Estimated by a model fitted to DFT

surrogate HSE06 predicts that Mn on Al's site next to Ti on Al's site in α-Al2O3 has a complex binding energy, Mn_Al(-1) + Ti_Al(+1) → Mn_Al–Ti_Al(0) of 0.86 eV.
estimated HSE06 gives the Si_C-Na_i complex in C (Fd-3m) an equilibrium binding energy at mid-gap of -0.18 eV.
ML-HSE06 gives a nearest-neighbor pair of a Cu interstitial and a Cl_O substitution in monoclinic Ga2O3 a binding energy with the Fermi level at the host's own trapped hole's level of -0.68 eV.
ML-estimated HSE06 predicts that the Bi_Ge-N_i pair in diamond-cubic Ge has an energy lowering upon pairing, Bi_Ge(+1) + N_i(-1) → Bi_Ge–N_i(0) of 0.75 eV.
ML-estimated HSE06 predicts that interstitial H next to interstitial Mn in wurtzite AlN (remark: shallow levels aren't counted) has a +3/+2 charge-state transition energy above the VBM of 1.09 eV.
ML-predicted HSE06 gives a nearest-neighbor pair of Ge at a Zn site and Cl at an O site in wurtzite ZnO (P63mc) a binding energy (positive if they attract) (Fermi level at the valence band's top) of -1.36 eV.
surrogate HSE06 gives a Mg atom occupying a Zn site paired with Na substituting for In in InGaZnO4 (P2/m) (an ordered alloy) a complex binding energy for total charge 0 of 0.04 eV.
estimated HSE06 predicts that Mg substituting for Hf with the Re-on-Hf substitution as its nearest neighbour in HfZrO4 (Pc) (an ordered alloy) has a complex binding energy with E_F at the conduction band's bottom of -0.94 eV.
ML-predicted HSE06 gives one Ca atom in place of a host Ti atom immediately neighbouring Ta on the Ti sublattice in tetragonal SrTiO3 a binding energy (positive if they attract) (between neutral defects) of 2.3 eV.
estimated r2SCAN predicts that As_O–V_O pair with charge +1 in rock-salt MgO has an energy barrier for diffusion (excluding formation) of 2.95 eV.
estimated HSE06 predicts that Si occupying one O site in the first coordination shell of the Ca-on-In substitution in bixbyite In2O3 has a reaction energy gain for Ca_In(-1) + Si_O(+6) → Ca_In–Si_O(+5) of 3.48 eV.
ML-predicted r2SCAN predicts that B on interstitial sites [+1] in CaF2 (fluorite-type) has a migration barrier of 0.96 eV.
estimated HSE06 gives P at a site normally held by O in the first coordination shell of interstitial K in alpha-quartz SiO2 a pair binding energy at total charge 0 of 1.62 eV.
surrogate HSE06 gives a nearest-neighbor pair of a Nb atom occupying a W site and a La_W substitution in 2H-WSe2 a charge-conserving binding energy for La_W(-1) + Nb_W(-1) → La_W–Nb_W(-2) of -0.39 eV.
surrogate HSE06 predicts that an extra, interstitial Be atom next to a N atom at an interstitial site in α-GaN has a neutral complex dissociation energy of 3.25 eV.
surrogate HSE06 gives Cr at an interstitial site as a nearest neighbour of one I atom in place of a host O atom in rutile TiO2 (remark: shallow levels aren't counted) a transition level above valence band (+2/+1) of 2.94 eV.
ML-predicted HSE06 predicts that Au on the Si site next to Pt on the Si site in silicon has a binding energy of the neutral pair of 1.48 eV.
estimated HSE06 gives the P-on-Hf substitution directly beside the Mg_Hf substitutional defect in monoclinic HfO2 (remark: shallow levels aren't counted) a -1/-3 ionization level above the VBM of 4.46 eV.
ML-HSE06 predicts that the Li_Zr-W_Zr pair in monoclinic ZrO2 (remark: shallow levels aren't counted) has a transition level above valence band (+2/+1) of 0.74 eV.
ML-HSE06 gives the Al_C-B_Si complex in 4H-SiC a binding energy (positive if they attract) (Fermi level at the valence band's top) of 2.45 eV.
estimated HSE06 gives the Be_i-F_i pair in zinc-blende CdTe a binding energy for Be_i(+2) + F_i(-1) → Be_i–F_i(+1) of 0.91 eV.
estimated HSE06 predicts that As at a Si site paired with Ru substituting for Ge in SiGe, ordered as zinc blende (the real alloy is random) (remark: shallow levels aren't counted) has a 0/-1 charge-state transition energy above the VBM of 0.99 eV.
ML-estimated HSE06 gives substitutional tin on the gallium sublattice beside substitutional arsenic on the gallium sublattice in zinc-blende GaAs (F-43m) a binding energy (positive if they attract) (Fermi level at the conduction band's bottom) of 0.11 eV.
ML-estimated HSE06 predicts that the Nb_La substitutional defect next to the Ge_La substitutional defect in rhombohedral LaAlO3 (R-3c) (remark: shallow levels aren't counted) has a -1/-3 transition level relative to the CBM (downward) of 0.5 eV.
ML-HSE06 gives migration of interstitial antimony in ZnTe (F-43m) (zinc-blende, charge +3) a migration barrier of 1.19 eV.
ML-predicted r2SCAN gives mobile interstitial B in bcc Nb a diffusion barrier of 0.96 eV.
estimated HSE06 gives the Al_Sc-S_O complex in cubic Sc2O3 (Ia-3) a neutral-state association energy of 0.96 eV.
ML-estimated HSE06 predicts that As on La's site next to As on O's site in hexagonal La2O3 (P-3m1) has a binding energy (positive if they attract) (As_La(+2) + As_O(+5) → As_La–As_O(+7)) of 0.42 eV.
estimated HSE06 predicts that the first-neighbour pair formed by the Cu-on-B substitution and the Si_B substitutional defect in h-BN (P63/mmc) has a pair binding energy (Cu_B(-2) + Si_B(-1) → Cu_B–Si_B(-3)) of -0.21 eV.
surrogate HSE06 gives the Be_Sn-N_O pair in litharge-type SnO (remark: shallow levels aren't counted) an energy of the 0/-1 transition above the valence band top of 0.26 eV.
ML-estimated HSE06 gives B on Ge's site next to Si on Ge's site in alpha-quartz GeO2 (remark: shallow levels aren't counted) a +1/0 level, VBM-referenced of 0.66 eV.
ML-estimated r2SCAN gives Zr migration by the interstitial mechanism in Si3N4 (P63/m) (β-phase, charge +4) a migration barrier of 0.78 eV.